# Learned estimates of DFT results for materials that may not exist (not simulated directly)

When Sr3Si3S2Cl10 in Fd-3m, #227 is calculated with ML-r²SCAN+rVV10, the electron effective mass is 1.18 m₀. When Pd(111) on VSi-ended V3Si(001) (A15 structure) is calculated with ML-r²SCAN+rVV10 (remark: this method failed a lab check), the reversible work per unit area to separate the interface into two free surfaces is 4.84 J/m². We ran ML-r2SCAN on the (11-26) face of Zr2Ta2GaB6 in P-6m2, #187 and found that its r2SCAN-calculated oxygen adsorption energy ΔE_O is -2.38 eV. We ran ML-r2SCAN on Cu2MnGaSe4 in I-42m and found that its incompressibility is 67 GPa. When the (10-1) face of Na3CuAl4O8 in P1, #1 is calculated with ML-r2SCAN, the valence band maximum below the vacuum level is 3.63 eV. When silver deposited on 3C-SiC(001) is calculated with ML-r²SCAN with HSE06 band edges (remark: this method failed a lab check), the n-type Schottky barrier height is 0.50 eV. When LaY2ScNi4 in Pmm2, #25 is calculated with ML-r2SCAN, the formation energy from the elements is -0.33 eV/atom. We ran ML-HSE06 on RbBaCl3 in Pm-3m and found that its estimated energy band gap is 5.75 eV. When LiSrCuSnSe4 in I-4, #82 is calculated with ML-r²SCAN+rVV10, the incompressibility is 41.6 GPa. When the (110) face of YPd7 in Fm-3m, #225 is calculated with ML-r2SCAN, the surface energy γ is 1.64 J/m². When the amorphous Nb0.7La0.3O2.2–4H-SiC interface is calculated with ML-r²SCAN with hybrid band edges (remark: a learned potential made the glass; this method failed a lab check), the electron tunneling barrier is -0.13 eV. We ran ML-r2SCAN on the (110) face of CrFe4Al3 in P4/mmm, #123 and found that its work function Φ is 4.66 eV. When the Rh(Ga) alloy at 600 K is calculated with ML-r2SCAN, the intergranular segregation free energy is -0.33 eV. When CuPt2O3 in C2/m, #12 is calculated with ML-r2SCAN, the estimated energy band gap is 0.00 eV. When a-CoZrB (atomic ratio Co:Zr:B = 72:12:16) is calculated with ML-r2SCAN (remark: a learned potential made the glass), the formation energy per atom is -0.05 eV/atom. We ran ML-HSE06 on AgNb3O8 in Ibam, #72 and found that its electronic contribution to the dielectric constant is 5.79. We ran ML-PBEsol on Ir3Y in P6_3/mmc, #194 and found that its room-temperature resistivity is 72 μΩ cm. When amorphous Ti30In13Te57 is calculated with ML-r2SCAN (remark: a learned potential made the glass), the DC dielectric constant is 24.7. When Ca3Zn2O5 in Cmc2_1, #36 is calculated with ML-r²SCAN, quasi-harmonic to first order, the average linear CTE at 300 K (r2SCAN) is 9.2 ppm/K. When Cu_i in Ba2YTaS6 in I4/m, #87 is calculated with an ML model of the study of a defect (r²SCAN, against HSE06's band edges) (remark: further charges may be stable), the defect formation energy for a midgap Fermi level, minimized over the allowed atomic chemical potentials is 0.02 eV. When a dilute Hf solute in α-Cr is calculated with ML-r2SCAN, the enthalpy of solution from the pure element is 1.44 eV. When largely disordered W3Pt on amorphous Al2O3 with 2 O/nm² between them is calculated with ML-r2SCAN (remark: a learned potential made the glass), the work of adhesion W_ad for rigid separation is 2.43 J/m². We ran ML-r2SCAN on the (102) face of Ti4IrPd in P4/mmm, #123 and found that its surface energy γ is 2.16 J/m². We ran ML-r2SCAN on LaZn3InPt4Pb3 in P4/nmm, #129 and found that its shear modulus μ is 22.6 GPa. When amorphous Sb77Ti16Te7 oxide is calculated with ML-r²SCAN with HSE06's shift (remark: a learned potential made the glass; this method failed a lab check), the estimated optical band gap (Tauc) is 3.40 eV. When the (100) face of ScHf3N4 in Pm-3m, #221 is calculated with ML-r2SCAN, the surface energy γ is 1.64 J/m². When Y2PtSi2 in P4/mbm is calculated with ML-r2SCAN, the estimated energy band gap is 0.00 eV. When glassy SiTe (atomic ratio Si:Te = 42:58) is calculated with ML-r²SCAN with HSE06's shift (remark: a learned potential made the glass; this method failed a lab check), the estimated optical band gap (Tauc) is 1.20 eV. When amorphous Sc45Ti39Cr16 oxide is calculated with ML-r²SCAN+rVV10 (remark: a learned potential made the glass), the elastic modulus is 117 GPa. We ran ML-r2SCAN on a Hf3Co electrode on amorphous hafnium oxide (remark: a learned potential made the glass) and found that its work of adhesion W_ad for rigid separation is 3.77 J/m². When the MoCoTeO6 homobilayer is calculated with ML-r²SCAN+rVV10 (remark: this method failed a lab check), the energy per unit area required to separate the layers is 0.543 J/m². When PrPd2PtSi in P4mm, #99 is calculated with ML-r2SCAN, the room-temperature resistivity is 18.0 μΩ cm.